Note: every value here is a machine-learned estimate of the named method's result; none was calculated or measured. Some random noise has been added.

For the pair binding energy (neutral charge states, negative if unbound) of In0.5Ga0.5As, with In and Ga in alternate (001) planes (the real alloy is mostly random) with the Fe_In substitutional defect sitting right next to substitutional Ni on the In site, ML-estimated HSE06 yields 0.2 eV.
When Au occupying one W site and As substituting for Se in adjacent positions in the bulk 2H-WSe2 lattice is treated with ML-estimated HSE06, the neutral-pair binding energy is 0.89 eV.
Note that the ML-estimated HSE06 pair binding energy (energy of the isolated neutral defects minus that of the neutral pair) for the Sc_i defect and Ba occupying one W site side by side in bulk 2H-WS2 is 1.88 eV.
System: a complex of As on the Te sublattice and interstitial Hf at nearest-neighbour separation in zinc-blende CdTe; functional: ML-estimated HSE06; binding energy (drop in energy from two distant neutral defects to one neutral pair): about 2.32 eV.
